Read every value below as a machine-learned estimate of what the stated method would give, not as a calculation or measurement. Some random noise has been added.

With exchange and correlation described by ML-predicted r2SCAN+rVV10, the relaxed interfacial work of separation for Ag(001) on Al-terminated Ti2AlN(0001) with chlorine impurities at 2.2e14 cm⁻² trapped beneath the film (remark: this method has passed no lab check, and failed one on pairs that react) is about 1.6 J m-2.
For the separation energy per unit area (after relaxation, impurity kept on the side that minimizes the energy) of an interface holding an amount of nitrogen equivalent to 0.45 ML between Ni(111) and ZrSiO4(101) (remark: not checked against measurements), ML-predicted DFT (r2SCAN) yields 0.7 J m-2.
Result for an interface holding magnesium at 0.80 monolayer coverage between Sn(100) and Nb2O5(111) (remark: this method failed a lab check: a work of adhesion's change between two substrates), ML-predicted r2SCAN+rVV10 level, film-substrate work of separation (including relaxation, with the impurity remaining on the surface where it is more stable): 1.6 J m-2.
Density functional theory with ML-predicted r2SCAN+rVV10 puts the work of separation after relaxation for an overlayer of Tl(0001) on Pd2Si(0001) with aluminum at 1.54 monolayer coverage at the buried interface (remark: this method has passed no lab check, and failed one on pairs that react) at about 1.4 J m-2.
The ML-predicted DFT (r2SCAN) result for the interfacial work of separation (both surfaces relaxed, impurity retained by the one that binds it more strongly) of TiN(001) in contact with Ti-terminated Ti3AlC2(0001) across an interface containing 6.2e14 hydrogen atoms per square centimetre (remark: not checked against measurements) is 1.3 J m-2.
We report the ML-predicted r2SCAN+rVV10 work of adhesion (energy per area to part the interface into relaxed surfaces, leaving the impurity where the energy is lower) for TiN(001) bonded to Mo5Si3(101) with sulfur at 6.7 atoms per nm² in between (remark: this method has passed no lab check, and failed one on pairs that react) as about 1.1 J m-2.
For the work of separation (relaxed separated slabs minus the joined interface, per unit area, with the impurity on its preferred side) of the NiAl(110)/Li2O(110) junction incorporating 7.9 atoms/nm² of hydrogen (remark: not checked against measurements), ML-predicted DFT (r2SCAN) yields 0.9 J m-2.
When the Rh(111)-on-Ti-terminated Ti3SiC2(0001) interface carrying 14.1 chlorine atoms per square nanometre (remark: this method has passed no lab check, and failed one on pairs that react) is treated with ML-predicted r2SCAN+rVV10, the interfacial work of separation (both surfaces relaxed, impurity retained by the one that binds it more strongly) is 0.9 J m-2.
At the ML-predicted r2SCAN+rVV10 level, the relaxed adhesion energy (work per area to split the interface, minimized over which surface keeps the impurity) for the Mo(110)/β-gallia-type Ga2O3(100) stack with magnesium at 10.0 atoms per nm² between the layers (remark: this method failed a lab check: a work of adhesion's change between two substrates) is about 1.7 J m-2.
ML-predicted DFT (r2SCAN) predicts the interfacial work of separation for the Al3Sc(111)/AlF3(01-12) interface with 9.7e14 boron atoms per square centimetre (remark: not checked against measurements) to be about 0.5 J m-2.
The ML-predicted r2SCAN+rVV10 prediction for the relaxed adhesion energy (work per area to split the interface, minimized over which surface keeps the impurity) of Na(110) in contact with baddeleyite-type ZrO2(111) across an interface containing 4.0 atoms/nm² of fluorine (remark: this method failed a lab check: a work of adhesion's change between two substrates) is 1.0 J m-2.
Q: What is the ML-predicted r2SCAN+rVV10 relaxed separation work for TiAl(101) on TaN-terminated Ta2N(11-21) with chlorine at 0.81 monolayer coverage trapped beneath the film (remark: this method has passed no lab check, and failed one on pairs that react)? A: 1.48 J m-2.
Checked the ML-predicted DFT (r2SCAN) relaxed work of separation for RuAl(110) on SrHfO3(001) with carbon at 0.81 monolayer coverage where the two meet (remark: not checked against measurements) and got 1.3 J m-2.
Estimated relaxed interfacial work of separation for the Ir(111)/RuO2(110) interface with 7.7 atoms of fluorine per square nanometre (remark: this method has passed no lab check, and failed one on pairs that react) (ML-predicted r2SCAN+rVV10): 1.4 J m-2.
The ML-predicted DFT (r2SCAN) functional places the work of separation (relaxed, with the impurity staying on whichever surface gives the lower energy) for Co(0001) on baddeleyite-type ZrO2(001) with carbon impurities at 3.7e14 cm⁻² where the two meet (remark: not checked against measurements) at 1.32 J m-2.
ML-predicted r2SCAN+rVV10 | the Cu(111)/ZnTiO3(0001) interface with oxygen at an areal density of 10.5 nm^-2 (remark: this method failed a lab check: a work of adhesion's change between two substrates) | work of separation | about 0.6 J m-2
